ML estimates for possibly hypothetical materials (not calculations)

Calculations on palladium monosilicide/Cd2SeTe(001) with ML-DFT (r2SCAN) yield a specific interface energy γi of 0.69 J/m².
Calculations on vanadium nitride/germanium(110) with ML-DFT (r2SCAN) yield a specific interface energy γi of 1.09 J/m².
With ML-DFT (r2SCAN), we obtain for AuCu/6H-SiC(0001) a specific interface energy γi of 1.57 J/m².
With ML-DFT (r2SCAN), we obtain for vanadium/zinc sulfide (110) a specific interface energy γi of 0.09 J/m².